Estimates for ideal, clean interfaces

formula  theory  remark  interfacial work of separation [J m⁻²]
Fd$\bar{3}$m LuIr$_2$(110) on an Ama2 Sr$_2$SnS$_4$(010) substrate  surrogate r2SCAN+rVV10  this method failed a lab check: work of separation  1.64